Q: What does ML-HSE06 with spin–orbit coupling give for Al0.375Ga0.625As0.3125P0.375Sb0.3125/In0.25Al0.3125Ga0.4375Sb, (110) orientation, at the in-plane lattice constant of AlAs0.1875Sb0.8125 (remark: this method failed a lab check)?
A: The hole barrier from the first layer into the second is -0.42 eV.